Estimates for ideal, clean interfaces

| Crystal | Theory | Remark | Work of separation [J m⁻²] |
|---|---|---|---|
| WTe₂ (001) [Pmn2₁]/NaBr (100) [Fm-3m] junction | estimated r²SCAN+rVV10 | this method failed a lab check: work of separation | 0.21 |
| I4/mmm TiAl3(101) on C2/m TaTe2(20-1) | estimated r²SCAN+rVV10 | - | 1.25 |
| VN (100) [Fm-3m]/ZrSe₂ (0001) [P-3m1] junction | estimated r²SCAN+rVV10 | this method failed a lab check: work of separation | 0.7 |
| NbN (100) [Fm-3m]/ThIr₅ (10-10) [P6/mmm] junction | estimated r²SCAN+rVV10 | - | 3.41 |
| Li₃NbO₄ (100) [I-43m]/PdSe₂ (001) [Pbca] junction | estimated r²SCAN+rVV10 | - | 0.43 |
| AgMg (110) bonded to Ti₂N (111) (anti-rutile structure) | estimated r²SCAN+rVV10 | this method has passed no lab check, and failed one on pairs that react | 2.14 |
| Mg (0001) [P6₃/mmc]/IrSi (010) [Pnma] junction | estimated r²SCAN+rVV10 | - | 2.93 |
| HfMo₂ (110) [Fd-3m]/NbRuSb (110) [F-43m] junction | estimated r²SCAN+rVV10 | this method failed a lab check: work of separation | 3.87 |
| Pb (111) [Fm-3m]/PdSe₂ (001) [Pbca] junction | estimated r²SCAN+rVV10 | this method failed a lab check: work of separation | 0.7 |
| TbAs (100) [Fm-3m]/ZnCr₂O₄ (100) [Fd-3m] junction | estimated r²SCAN+rVV10 | this method failed a lab check: work of separation | 1.97 |
| ScVO₄ (110) [I4₁/amd]/YPO₄ (110) [I4₁/amd] junction | estimated r²SCAN+rVV10 | - | 1.52 |
| Pm-3m RbAu(110) on Pnma LaInO3(001) | estimated r²SCAN+rVV10 | - | 1 |